Machine-learning estimates, not calculations

SiC in P63mc, +2 state of Cl_C bound to a nearest-neighbour C vacancy, 4H by surrogate r2SCAN => kinetic barrier to long-range diffusion 4.29 eV
θ-Al2O3, Sr_Al + V_Al complex with charge -4 by ML-HSE06 => migration enthalpy 2.97 eV